Calculated results with some random noise added

1. hexagonal gallium nitride, substitutional Ge impurity at the Ga site complexed with a substitutional O impurity at the N site (Ge_Ga–O_N): approximate HSE binding energy (positive if they attract) (Ge_Ga(+1) + O_N(+1) → Ge_Ga–O_N(+2)) -1.04 eV
2. α-Al2O3 (space group R-3c), Ge on Al's site next to La on Al's site: approximate HSE binding energy (positive if they attract) (Ge_Al(-1) + La_Al(0) → Ge_Al–La_Al(-1)) -0.35 eV
3. bixbyite indium oxide (space group Ia-3), substitutional Mg impurity at the In site complexed with a substitutional Zr impurity at the In site (Mg_In–Zr_In): approximate HSE binding energy (positive if they attract) (Mg_In(0) + Zr_In(+1) → Mg_In–Zr_In(+1)) -0.33 eV
4. wurtzite ZnO (space group P63mc), In on Zn's site next to In on Zn's site: approximate HSE binding energy (positive if they attract) (In_Zn(+1) + In_Zn(+1) → In_Zn–In_Zn(+2)) -0.45 eV
5. α-quartz SiO2 (space group P3221), Ga on Si's site next to interstitial H: approximate HSE binding energy (positive if they attract) (between neutral defects) 6.6 eV
6. alpha-quartz germanium dioxide, substitutional N impurity at the O site complexed with a substitutional Y impurity at the Ge site (N_O–Y_Ge): approximate HSE (remark: N_O–Y_Ge can rearrange into a lower defect; the host may rearrange around N_O–Y_Ge(+1); Y_Ge can rearrange into a lower defect) binding energy (positive if they attract) (N_O(+1) + Y_Ge(0) → N_O–Y_Ge(+1)) 2.86 eV
7. α-SnO (space group P4/nmm), Na on Sn's site next to a vacancy of O: approximate HSE binding energy (positive if they attract) (between neutral defects) -0.08 eV
8. m-zirconia, substitutional Cl impurity at the O site complexed with a vacancy on the O sublattice (Cl_O–V_O): approximate HSE binding energy (positive if they attract) (Fermi level at mid-gap) 0.42 eV
9. tetragonal strontium titanate (space group I4/mcm), substitutional F impurity at the O site complexed with a substitutional Sc impurity at the Ti site (F_O–Sc_Ti): approximate HSE (remark: sensitive to the host's soft mode; the perfect host can distort, which the reference lacks) binding energy (positive if they attract) (between neutral defects) 3.1 eV
10. diamond (carbon), substitutional Si complexed with substitutional Sn (Si_C–Sn_C): approximate HSE (remark: Si_C–Sn_C(-2) may not be converged) binding energy (positive if they attract) (Si_C(0) + Sn_C(0) + 2 e⁻ → Si_C–Sn_C(-2)) -2.12 eV
11. wurtzite aluminum nitride (space group P6_3mc), substitutional Be impurity at the Al site complexed with a vacancy on the Al sublattice (Be_Al–V_Al): approximate HSE (remark: Be_Al–v_Al can rearrange into a lower defect; v_Al can rearrange into a lower defect) binding energy (positive if they attract) (Fermi level at mid-gap) -0.58 eV
12. beta-gallium oxide, substitutional Al impurity at the Ga site complexed with a substitutional C impurity at the O site (Al_Ga–C_O): approximate HSE binding energy (positive if they attract) (between neutral defects) -0.31 eV
13. monoclinic hafnium oxide, substitutional La impurity at the Hf site complexed with interstitial Li (La_Hf–Li_i): approximate HSE (remark: the host may rearrange around La_Hf(+1)) binding energy (positive if they attract) (La_Hf(+1) + Li_i(+1) → La_Hf–Li_i(+2)) 0.17 eV
14. 4H-silicon carbide (space group P6_3mc), substitutional Mg impurity at the Si site complexed with interstitial F (Mg_Si–F_i): approximate HSE binding energy (positive if they attract) (Mg_Si(-1) + F_i(+1) → Mg_Si–F_i(0)) 2.41 eV
15. bixbyite scandium oxide, substitutional Mg impurity at the Sc site complexed with a substitutional N impurity at the O site (Mg_Sc–N_O): approximate HSE (remark: Mg_Sc–N_O(+4) can rearrange into a lower defect; the host may rearrange around Mg_Sc–N_O(+4)) binding energy (positive if they attract) (Mg_Sc(0) + N_O(+4) → Mg_Sc–N_O(+4)) 1.42 eV
16. zinc-blende gallium arsenide (space group F-43m), substitutional In impurity at the Ga site complexed with a substitutional S impurity at the As site (In_Ga–S_As): approximate HSE binding energy (positive if they attract) (Fermi level at mid-gap) 0.08 eV
17. diamond-cubic Ge (space group Fd-3m), Bi on Ge's site next to C on Ge's site: approximate HSE binding energy (positive if they attract) (Bi_Ge(+1) + C_Ge(0) + 2 e⁻ → Bi_Ge–C_Ge(-1)) 0.24 eV
18. silicon-I, substitutional Al complexed with substitutional Te (Al_Si–Te_Si): approximate HSE binding energy (positive if they attract) (Fermi level at the valence band's top) 1.27 eV
19. zinc-blende gallium phosphide, substitutional N impurity at the P site complexed with interstitial H (N_P–H_i): approximate HSE binding energy (positive if they attract) (N_P(0) + H_i(0) → N_P–H_i(0)) 0.9 eV
20. HZO (HfZrO4) (space group Pc), substitutional F impurity at the O site complexed with a substitutional Si impurity at the Hf site (F_O–Si_Hf), compositionally ordered alloy: approximate HSE binding energy (positive if they attract) (F_O(+1) + Si_Hf(0) → F_O–Si_Hf(+1)) 0.91 eV
21. zinc-blende cadmium telluride (space group F-43m), substitutional Cl impurity at the Te site complexed with a vacancy on the Cd sublattice (Cl_Te–V_Cd): approximate HSE binding energy (positive if they attract) (Cl_Te(+1) + v_Cd(0) → Cl_Te–v_Cd(+1)) 1.1 eV
22. hafnium silicate (HfSiO4) (space group I4_1/amd), substitutional N impurity at the O site complexed with a substitutional Ti impurity at the Hf site (N_O–Ti_Hf): approximate HSE (remark: N_O–Ti_Hf(+4) may not be converged; the host may rearrange around N_O–Ti_Hf(+4)) binding energy (positive if they attract) (N_O(+4) + Ti_Hf(0) → N_O–Ti_Hf(+4)) 1.49 eV
23. zinc-blende boron nitride, substitutional C impurity at the B site complexed with a substitutional Mg impurity at the B site (C_B–Mg_B): approximate HSE binding energy (positive if they attract) (between neutral defects) 4.92 eV
24. β-silicon nitride, substitutional Hf impurity at the Si site complexed with a substitutional Mg impurity at the Si site (Hf_Si–Mg_Si): approximate HSE binding energy (positive if they attract) (Hf_Si(0) + Mg_Si(0) → Hf_Si–Mg_Si(0)) 0.2 eV